Properties predicted by machine learning for possibly hypothetical materials (not first-principles results).

[ML-r2SCAN] rhombohedral Sc2InN2 [R3m, #160], (11-20) face: vacuum work function = 3.2 eV
[ML-r2SCAN] Ba2Ta3AlPd17 [R3m]: r2SCAN plasma frequency = 2.3 eV
[ML-r2SCAN+rVV10 with HSE06 band edges] tetragonal AlInAs2(100) [zincblende (110)]/tetragonal SnO2(100) interface: valence band offset of AlInAs2 with respect to SnO2 = 3.1 eV
[ML-r2SCAN] trigonal Cs3KSr2F9 [P-3m1, #164]: ωp = 0.3 eV
[ML-HSE06] triclinic Ca4SnO5 [P-1, #2]: predicted bandgap = 2.5 eV
[ML-r2SCAN] Ba6Mn3Sn4Ge2O21 [R3m]: me* = 0.3 m_0
[ML-r2SCAN] Li5AsO5 [C2/m], (201) surface: surface energy γ = 0.7 J m-2
[ML-r2SCAN] tetragonal ordered Mg0.4Zn0.6Se0.2S0.8 [I-4m2, #119]: ε(0) = 8
[ML-r2SCAN+rVV10 with HSE06 band edges] film of trigonal Ti3O(10-10) on tetragonal Pr2O2Te(101) (remark: this method failed a lab check; 4f levels left out): n-type Schottky barrier = 0.3 eV
[ML-r2SCAN+rVV10] amorphous Si0.86Zr0.14O1.607N0.262 (remark: a learned potential made the glass): density ρ = 2.7 g cm⁻³
[ML-r2SCAN+U] tetragonal NiSe2O7 [I41/a, #88], (001) face: VBM depth below vacuum = 8.9 eV
[ML-r2SCAN] Hg(SO2)(PF6) [P21/c]: predicted bandgap = 3.3 eV
[ML-r2SCAN+rVV10] triclinic Mg2Ta2O7 [P-1, #2], (011) face: VBM depth below vacuum = 7.4 eV
[ML-r2SCAN with HSE06 band edges] ZrNi2Si2/GaN(000-1) metal-semiconductor junction (remark: this method failed a lab check): n-type Schottky barrier = 0.2 eV
[ML-r2SCAN+rVV10] Fm-3m NbN(100) on I4/mcm Fe2B(101) (remark: this method failed a lab check): ideal work of separation (W_sep) = 2.9 J m-2
[ML-HSE06] orthorhombic CrFeCu2Ni2Te4S4 [Pmmn, #59]: predicted bandgap = 0.0 eV
[ML-r2SCAN] CaBi2 on AlGaN2(10-10): γ_int = 0.7 J m-2
[ML-r2SCAN] Zr3Zn2InFe3Rh3 [Cmcm]: K0 = 148 GPa
[ML-r2SCAN+rVV10 with HSE06 band edges] tetragonal Sr3SiO5(101)/trigonal La2O3(01-11) interface: valence band offset of Sr3SiO5 with respect to La2O3 = 0.1 eV
[ML-r2SCAN, quasi-harmonic to first order] trigonal Y3WGa2 [P-3m1, #164]: r2SCAN-calculated average linear thermal expansivity at room temperature = 11 ×10⁻⁶ K⁻¹
[ML-r2SCAN] ZrCr2/O-terminated diamond(111) metal-semiconductor junction: γ_int = -5.2 J m-2
[ML-r2SCAN] orthorhombic Mn2Nb4Ga2Ru6Pt [Cmmm, #65]: enthalpy of formation = -0.4 eV per atom
[ML-r2SCAN] amorphous SiO2–HfO2 dielectric stack incorporating a layer of Yb–Gd–O with cation fractions of 75% Yb and 25% Gd (remark: a learned potential made the glass; this method failed a lab check; the HfO2 is largely crystalline): Vt shift = -0.33 V
[ML-HSE06] tetragonal ordered CeOI0.5Br0.5 [P4mm, #99], (103) face, from the bulk band edges: VBM depth below vacuum = 5.2 eV
[ML-HSE06] monoclinic PtSc2ZrO6 [Cm, #8]: predicted bandgap = 3.1 eV
[ML-HSE06] amorphous Si9Sb12Te60Se19 (remark: a learned potential made the glass): predicted energy gap excluding band tails = 1.4 eV
[ML-r2SCAN+rVV10] amorphous 43.9TiO2·22La2O3·26.8ZrO2·7.3SrO (remark: a learned potential made the glass): modulus of elasticity = 99 GPa
[ML-r2SCAN+rVV10 with HSE06 band edges] cubic ScNiSb(110)/orthorhombic Cs2S3(010) interface: valence band offset of ScNiSb with respect to Cs2S3 = 1.9 eV
[ML-r2SCAN with hybrid band edges] a-Si0.9Dy0.1O1.95/GaN interface (remark: a learned potential made the glass; this method failed a lab check; 4f levels left out): conduction band offset (Si0.9Dy0.1O1.95 minus GaN) = 3.8 eV
[ML-r2SCAN] ZnIr2PdRu2Rh2 [F-43m]: shear modulus = 130 GPa
[ML-r2SCAN+rVV10 with HSE06 band edges] film of fcc Cu(111) on cubic Rb2SnCl6(110) (remark: this method failed a lab check): n-type Schottky barrier = 0.2 eV
[ML-r2SCAN+U] rhombohedral Na6HfNi6O11 [R3, #146]: predicted bandgap = 3.1 eV